Estimates, from a fitted model

ML-estimated refractive index:
Na$_{2}$Ni$_{2}$(SO$_{4}$)$_{3}$ is 1.61
LuSnO$_{3}$F is 1.89
SrBr$_{2}$(H$_{2}$O)$_{2}$ is 1.71
Nb$_{0.4}$Ta$_{0.6}$BO$_{4}$ is 2.22
AgCr(SiS3)2 is 2.77
Na$_{2}$Mg(GeO$_{3}$)$_{2}$ is 1.62
GdAsH$_{5}$CO$_{7}$ is 1.64
BaZnS$_{2}$ is 2.28
MnAsSe$_{2}$Br is 2.92
KGd(TeO$_{4}$)$_{2}$ is 1.85
Al$_{0.55}$Sc$_{0.45}$N is 2.39
Cs7Ca3F13 is 1.46
BaLiBr$_{3}$ is 1.84
CsSrH3 is 1.74
Cd$_{5}$Ga$_{3}$ClO$_{9}$ is 1.99
PbH$_{8}$N$_{2}$Cl$_{6}$ is 1.78
Li$_{4}$GaTaO$_{6}$ is 1.91
Mn$_{1.8}$Ga$_{0.2}$O$_{3}$ is 2.50
Rb$_{7}$Y$_{2}$AsF$_{18}$ is 1.37
Fe$_{4}$H$_{3}$Pb$_{3}$Au$_{3}$O$_{18}$ is 2.47
NH4PS3 (Pbcm) is 1.89
AsH$_{4}$As$_{3}$ is 2.77
Rb$_{6}$SrTi$_{6}$N$_{6}$O$_{25}$ is 1.89
Zr$_{2}$ZnP$_{2}$(H$_{2}$O$_{5}$)$_{2}$ is 1.76
ReSrBrN$_{4}$ is 2.23
Nd$_{4}$CuH$_{2}$O$_{8}$ is 2.06
RbZnI$_{3}$ (Pm$\bar{3}$m) is 1.92
BaSn2F6 (P-1) is 1.72
Li$_{4}$BeP$_{2}$ is 2.59
Ca2CuFeO3S is 2.39
CeTiO$_{4}$ is 2.46
LiNiNO4 is 1.74